Surrogate-model predictions (not first-principles results)

monoclinic MgGeBr4 (space group P2/m, no. 10) was studied in ML-r²SCAN+rVV10, where its bulk modulus equals 19.5 GPa.
trigonal Ga2BAsS2 (space group P3m1, no. 156) was studied in ML-r²SCAN+rVV10, where its bulk modulus equals 44.2 GPa.
tetragonal SrMg3Ga8S16 (space group I4_1/a, no. 88) was studied in ML-r2SCAN, where its bulk modulus equals 53 GPa.
orthorhombic Zr2BeSi2Mo (space group Pmma, no. 51) was studied in ML-r2SCAN, where its bulk modulus equals 165 GPa.
orthorhombic Sc8CoCu2Ni2Ir (space group Amm2, no. 38) was studied in ML-r2SCAN, where its bulk modulus equals 97 GPa.
Within ML-r2SCAN, TbAgSn (space group P-62m) is found to have a bulk modulus of 80 GPa.
hexagonal PdAg3B2 (space group P6/mmm, no. 191) was studied in ML-PBEsol, where its bulk modulus equals 146 GPa.
monoclinic IrPHg (space group P2_1/c, no. 14) was studied in ML-r2SCAN, where its bulk modulus equals 125 GPa.
tetragonal Sr3FeNbO7 (space group I4mm, no. 107) was studied in ML-r²SCAN+U, where its bulk modulus equals 134 GPa.
Within ML-r2SCAN, cubic CaSmPdAu (space group Fm-3m, no. 225) is found to have a bulk modulus of 74 GPa.
hexagonal PrNiPbH2 (space group P6_3/mmc, no. 194) was studied in ML-r2SCAN, where its bulk modulus equals 84 GPa.
HfCuGa (space group I4/mmm) was studied in ML-PBEsol, where its bulk modulus equals 140 GPa.
monoclinic SrYNiSe3 (space group C2/m, no. 12) was studied in ML-r2SCAN, where its bulk modulus equals 55 GPa.
Within ML-r2SCAN, orthorhombic Ba3Ga2Si2 (space group Immm, no. 71) is found to have a bulk modulus of 38.1 GPa.
triclinic K2Li2Cl2O (space group P1, no. 1) was studied in ML-r²SCAN+rVV10, where its bulk modulus equals 26.7 GPa.
Within ML-r2SCAN, triclinic LaY6Ga9Cu6 (space group P-1, no. 2) is found to have a bulk modulus of 84 GPa.
Within ML-r2SCAN, tetragonal Rh6GeIr (space group P4/mmm, no. 123) is found to have a bulk modulus of 278 GPa.
Within ML-r²SCAN+rVV10, monoclinic K7NaPb4Cl16 (space group Cm, no. 8) is found to have a bulk modulus of 20.2 GPa.
trigonal Sc5Ti3Mo2B14C3 (space group P3m1, no. 156) was studied in ML-r2SCAN, where its bulk modulus equals 240 GPa.
Within ML-r²SCAN+rVV10, monoclinic Rb2NaTaTe4 (space group C2/c, no. 15) is found to have a bulk modulus of 14.5 GPa.
Within ML-r2SCAN, triclinic CaS2O7 (space group P-1, no. 2) is found to have a bulk modulus of 20.2 GPa.
Co6GaGe (space group P4/mmm) was studied in ML-r2SCAN, where its bulk modulus equals 192 GPa.
Zr2Co2PtTe (space group R3m) was studied in ML-r²SCAN+rVV10, where its bulk modulus equals 160 GPa.
triclinic Ag2BiCuF8 (space group P-1, no. 2) was studied in ML-r2SCAN, where its bulk modulus equals 53 GPa.